Surrogate-model predictions

surrogate r2SCAN+rVV10 predicts that the monoclinic Zn$_2$V$_2$O$_7$(110)/tetragonal LaCuOSe(101) interface has a work of separation of 0.83 J/m². surrogate r2SCAN+rVV10 predicts that the tetragonal CoPt(100)/cubic NaF(100) interface (remark: this method failed a lab check: work of separation) has a work of separation of 0.58 J/m². surrogate r2SCAN+rVV10 gives a Be(0001)/OsO$_2$(101) stack (remark: this method has passed no lab check, and failed one on pairs that react) a work of separation of 3.82 J/m². surrogate r2SCAN+rVV10 predicts that a NiAl(110)/Al-terminated Ta$_2$AlC(0001) stack (remark: this method has passed no lab check, and failed one on pairs that react) has a work of separation of 3.12 J/m².